Neither calculated nor measured, every value below is a machine-learned model's estimate of what the named method would find. Some random noise has been added.

The predicted impurity-modified work of separation for the Bi(0001)/WO₃(1̄01) boundary decorated with B at a dose of 9.7e14 cm^-2 (remark: this method failed a lab check: a work of adhesion's change between two substrates), using estimated r2SCAN+rVV10, is 0.4 J m⁻².
The estimated r2SCAN+rVV10 functional places the interfacial work of separation for the In(101)/Nb-terminated Nb₂AlC(0001) interface with 5.3 atoms of S per square nanometre (remark: this method has passed no lab check, and failed one on pairs that react) at about 1.4 J m⁻².
In the case of RuAl(110) on NaCl(110) with 1.4e15 S atoms per square centimetre between them (remark: this method failed a lab check: a work of adhesion's change between two substrates), the relaxed work of separation (impurity left on the energetically preferred surface) from estimated r2SCAN+rVV10 is 0.4 J m⁻².
The work of adhesion (energy per area to part the interface into relaxed surfaces, leaving the impurity where the energy is lower) that estimated r2SCAN+rVV10 assigns to RuAl(110) on IrO₂(110) with Cl at a coverage of 0.80 ML trapped beneath the film (remark: this method has passed no lab check, and failed one on pairs that react) is about 1.9 J m⁻².
If you need the relaxed work of separation for Ir(111) deposited over H at a coverage of 0.13 ML on baddeleyite-type HfO₂(111) (remark: this method failed a lab check: a work of adhesion's change between two substrates), estimated r2SCAN+rVV10 gives 1.2 J m⁻².
For reference, the estimated r²SCAN work of separation after relaxation for the Tl(0001)/LiTaO₃(101̄0) stack with Cl at a coverage of 0.44 ML between the layers (remark: not checked against measurements) is 0.4 J m⁻².
The relaxed separation work that estimated r²SCAN assigns to the interface between Pd(111) and Y₂SiO₅(001) containing 4.1 atoms/nm² of Mn (remark: not checked against measurements) is 1.87 J m⁻².
With estimated r²SCAN, the work of adhesion (energy per area to part the interface into relaxed surfaces, leaving the impurity where the energy is lower) for the interface between Ag(001) and rutile-type GeO₂(100) containing 11.9 Cl atoms per square nanometre (remark: not checked against measurements) is about 0.1 J m⁻².
In the case of Sb(0001) bonded to Pd₂Si(112̄1) with 3.8 atoms of P per square nanometre in between (remark: this method has passed no lab check, and failed one on pairs that react), the work of separation (relaxed separated slabs minus the joined interface, per unit area, with the impurity on its preferred side) from estimated r2SCAN+rVV10 is 0.6 J m⁻².
The estimated r2SCAN+rVV10 data give the relaxed interfacial work of separation for the AgMg(110)/Mg-terminated MgB₂(0001) interface with 7.8 atoms/nm² of S (remark: this method has passed no lab check, and failed one on pairs that react) as 1.8 J m⁻².
The estimated r2SCAN+rVV10 functional places the relaxed work of separation (impurity left on the energetically preferred surface) for the Sn(100)-on-ZnO(101̄0) interface carrying Al at 6.0 atoms per nm² (remark: this method failed a lab check: a work of adhesion's change between two substrates) at about 1.41 J m⁻².
[estimated r²SCAN] The relaxed adhesion energy (work per area to split the interface, minimized over which surface keeps the impurity) for an interface holding 6.3 N atoms per square nanometre between Hf(0001) and CoSi(001) (remark: not checked against measurements) is 2.3 J m⁻².
The table lists the estimated r2SCAN+rVV10 relaxed work of separation (impurity left on the energetically preferred surface) for an interface holding a sheet density of 6.8e14 S atoms per cm² between Sn(100) and ZrN(110) (remark: this method has passed no lab check, and failed one on pairs that react) as 0.55 J m⁻².
For the relaxed work of separation (impurity left on the energetically preferred surface) for Mo-terminated MoB₂(0001) covered first with 5.5e14 S atoms per square centimetre and then with Au(111) (remark: not checked against measurements), the estimated r²SCAN value is about 0.31 J m⁻².
Q: What is the estimated r²SCAN impurity-modified work of separation for the interface between Sn(100) and PdCoO₂(011̄2) containing 0.92 ML of F (remark: not checked against measurements)? A: about 0.97 J m⁻².
